A fitted model's guesses for real and hypothetical materials (not simulated directly)

CuO7PdPt2 (101) surface (Cmmm), from the bulk band edges by ML-r2SCAN+U -> ionisation energy 6.31 eV
Al0.3125Ga0.6875As0.5625P0.4375/In0.25Al0.75P on AlAs(110) by ML-HSE06 + SOC (remark: this method failed a lab check) -> barrier height for holes going from Al0.3125Ga0.6875As0.5625P0.4375 to In0.25Al0.75P 0.52 eV
InAs/In0.125Al0.1875Ga0.6875Sb interface, pseudomorphic on InAs(001) by ML-HSE06 + SOC (remark: this method failed a lab check) -> barrier height for holes going from InAs to In0.125Al0.1875Ga0.6875Sb -0.59 eV
BeHfLuO6Sc (P21) by ML-r2SCAN -> predicted bandgap 5.10 eV